Machine-learning estimates, not calculations

ferroelectric orthorhombic hafnium dioxide, pair made of Ti at the Hf position and Ta at the Hf position (TiHf–TaHf) by surrogate HSE → complex binding energy (neutral pair from neutral constituents, positive means attraction) 1.26 eV
alpha-gallium(III) nitride, pair made of Ni at an interstitial site and Sn at the Ga position (Ni(i)–Sn(Ga)) by ML-estimated HSE (remark: shallow levels aren't counted) → (+2/+3) CTL above the VBM 0.18 eV
diamond cubic Si [Fd-3m], interstitial Ni next to interstitial O by ML-predicted HSE → complex binding energy (neutral pair from neutral constituents, positive means attraction) 0.36 eV
4H-carborundum [No. 186], pair made of Cl at the C position and Al at the Si position (ClC–AlSi) by ML-estimated HSE (remark: shallow levels aren't counted) → (-1/0) CTL above the VBM 2.94 eV
Al2O3 [R-3c], Mo migration by the interstitial mechanism, corundum, charge 0 by ML-estimated HSE → migration barrier 2.46 eV